ZrCo3Al2 in P4/mmm by ML-r²SCAN -> electron-phonon resistivity at 300 K 11 μΩ cm